Surrogate-model predictions

According to estimated r²SCAN+rVV10, hexagonal Ta2AlC(0001) on tetragonal Ba2TiSi2O8(110) (remark: this method failed a lab check: work of separation) has a work of separation of 2.35 J/m².